Estimated by a model fitted to DFT

bixbyite In2O3 (Ia-3), Cl substituting for O next to P replacing an O atom; estimated HSE06; energy lowering upon pairing, Cl_O(+1) + P_O(+1) → Cl_O–P_O(+2): -0.07 eV
HfO2 (Pca21), La_Hf-Fe_i complex; surrogate HSE06 (remark: shallow levels aren't counted); position of the -1/-3 level above the VBM: 5.48 eV
diamond cubic Si, gold at a silicon site beside aluminum substituting for silicon; ML-predicted HSE06; neutral binding energy: 1.33 eV
SiC (F-43m), vacancy-mediated Mg diffusion, 3C, on C's site, paired with a vacancy of C, charge -3; ML-predicted HSE06; migration energy: 4.45 eV
wurtzite GaN (P63mc), Zn substituting for Ga immediately neighbouring a single Re atom replacing Ga; ML-predicted HSE06; stabilization energy of the pair in Re_Ga(+3) + Zn_Ga(-1) → Re_Ga–Zn_Ga(+2): 1.4 eV
rhombohedral LaAlO3, extra Be atom between lattice sites and one C atom in place of a host La atom side by side; surrogate HSE06; complex binding energy with E_F at the valence band's top: 0.55 eV
WSe2, Pd interstitial carrying total charge +2, bulk 2H; ML-estimated HSE06; long-range migration barrier: 1.14 eV
rock-salt MgO, complex of Se at an O site and a Ni_i interstitial; estimated HSE06; binding energy (positive if they attract) (Fermi level at the conduction band's bottom): 0.42 eV
HfSiO4 (I41/amd), P migration by the interstitial mechanism, zircon-type, charge +1; ML-estimated r2SCAN; migration barrier: 1.1 eV
zinc-blende GaP, Ta(i) in charge state 0; estimated r2SCAN; hopping barrier for long-range diffusion: 1.7 eV
β-Ga2O3, Se_O-Ti_Ga complex; ML-estimated HSE06 (remark: shallow levels aren't counted); +1/0 level, VBM-referenced: 3.46 eV
zinc-blende GaAs, F occupying one As site as a nearest neighbour of a single C atom replacing As; surrogate HSE06 (remark: shallow levels aren't counted); location of ε(0/-1) above the valence band edge: 0.96 eV